Estimates for ideal, clean interfaces

Compound  Functional  Remark  Work of separation [J/m^2]
La (111) on top of MgB-ended MgB2 (10−14) (aluminium diboride structure)  ML-r2SCAN+rVV10  this method has passed no lab check, and failed one on pairs that react  2.68
cubic C (111) on top of thortveitite-type Lu2Si2O7 (110)  ML-r2SCAN+rVV10  -  1.73